Estimated by a model fitted to DFT

| Compound | Theory | Remark | Result |
|---|---|---|---|
| NbN(101̄0) (P6̄m2)/Ga₂Te₅(121) (I4/m) | ML-estimated r²SCAN+rVV10 | this method failed a lab check: work of separation | work per unit area to separate the interface into two free surfaces 0.64 J m⁻² |
| SrNb₄O₆(001) (P4/mmm)/LaZn₅(101̄0) (P6/mmm) | ML-estimated r²SCAN+rVV10 | - | work per unit area to separate the interface into two free surfaces 1.8 J m⁻² |
| Pd(001) on VSi₂(112̄1) (C40 type) | ML-estimated r²SCAN+rVV10 | this method has passed no lab check, and failed one on pairs that react | reversible work per unit area to separate the interface into two free surfaces 4.34 J m⁻² |
| MgAu(110) (Pm3̄m)/InP(110) (F4̄3m) | ML-estimated r²SCAN+rVV10 | this method failed a lab check: work of separation | work per unit area to separate the interface into two free surfaces 1.29 J m⁻² |
| Tm(101̄0) (P6₃/mmc)/ZrSi₂(010) (Cmcm) | ML-estimated r²SCAN+rVV10 | - | work per unit area to separate the interface into two free surfaces 3.6 J m⁻² |
| Ru(0001) on TeO₂(101) (paratellurite type) | ML-estimated r²SCAN+rVV10 | this method failed a lab check: a work of adhesion's change between two substrates | reversible work per unit area to separate the interface into two free surfaces 1.39 J m⁻² |
| Na₂HgO₂(001) (I4/mmm)/Ba₃GeO(010) (Pnma) | ML-estimated r²SCAN+rVV10 | - | work per unit area to separate the interface into two free surfaces 0.66 J m⁻² |
| Zr(0001) on HfO2(210) (polar orthorhombic hafnia structure) | ML-estimated r²SCAN+rVV10 | this method failed a lab check: a work of adhesion's change between two substrates | reversible work per unit area to separate the interface into two free surfaces 2.14 J m⁻² |
| NiTe₂(0001) (P3̄m1)/RbErS₂(0001) (R3̄m) | ML-estimated r²SCAN+rVV10 | this method failed a lab check: work of separation | work per unit area to separate the interface into two free surfaces 0.32 J m⁻² |
| KI(100) (Fm3̄m)/TbAsO₄(110) (I4₁/amd) | ML-estimated r²SCAN+rVV10 | - | work per unit area to separate the interface into two free surfaces 0.33 J m⁻² |
| CdS(0001)A (P6₃mc)/Bi₂Te₂S(0001) (R3̄m) | ML-estimated r²SCAN+rVV10 | - | work per unit area to separate the interface into two free surfaces 0.25 J m⁻² |
| Fm-3m ScAs(100) on P63/mcm Ti5Si3(10-10) | ML-estimated r²SCAN+rVV10 | - | work per unit area to separate the interface into two free surfaces 2.55 J m⁻² |
| SrF₂(110) (Fm3̄m)/AlGaAs₂(112) (P4̄m2) [zincblende (110)] | ML-estimated r²SCAN+rVV10 | - | work per unit area to separate the interface into two free surfaces 0.91 J m⁻² |
| Mo₃Te₄(101̄1) (R3̄)/FeNi₃(110) (Pm3̄m) | ML-estimated r²SCAN+rVV10 | - | work per unit area to separate the interface into two free surfaces 1.84 J m⁻² |
| P-3m1 Ti2O(01-11) on Fd-3m LuRh2(110) | ML-estimated r²SCAN+rVV10 | - | work per unit area to separate the interface into two free surfaces 3.7 J m⁻² |
| Pd₄Se(001) (P4̄2₁c)/Zr₂InN(0001) (P6₃/mmc) | ML-estimated r²SCAN+rVV10 | - | work per unit area to separate the interface into two free surfaces 4.84 J m⁻² |
| NiMnSb(110) (F4̄3m)/GaAs(100) (F4̄3m) | ML-estimated r²SCAN+rVV10 | this method failed a lab check: work of separation | work per unit area to separate the interface into two free surfaces 1.75 J m⁻² |
| Ti₅Se₄(110) (I4/m)/YGe(111) (Cmcm) | ML-estimated r²SCAN+rVV10 | - | work per unit area to separate the interface into two free surfaces 1.08 J m⁻² |
| Cmcm ScGe(010) on P42/mnm CrO2(101) | ML-estimated r²SCAN+rVV10 | - | work per unit area to separate the interface into two free surfaces 3.38 J m⁻² |
| Cu₃Sn(100) (Pmmn)/Bi₂MoO₆(120) (Pca2₁) | ML-estimated r²SCAN+rVV10 | this method failed a lab check: work of separation | work per unit area to separate the interface into two free surfaces 0.88 J m⁻² |
| TaN(101̄0) (P6̄2m)/IrSi(101) (Pnma) | ML-estimated r²SCAN+rVV10 | - | work per unit area to separate the interface into two free surfaces 3.76 J m⁻² |
| Ni(001) on YVO₄(110) (zircon type) | ML-estimated r²SCAN+rVV10 | this method failed a lab check: a work of adhesion's change between two substrates | reversible work per unit area to separate the interface into two free surfaces 1.42 J m⁻² |
| Fm-3m Al(100) on Cmcm Zr3AlN(010) | ML-estimated r²SCAN+rVV10 | - | work per unit area to separate the interface into two free surfaces 3.46 J m⁻² |
| Ir₄Si₅(001) (P2₁/m)/Sc₂O₂S(0001) (P6₃/mmc) | ML-estimated r²SCAN+rVV10 | this method failed a lab check: work of separation | work per unit area to separate the interface into two free surfaces 2.14 J m⁻² |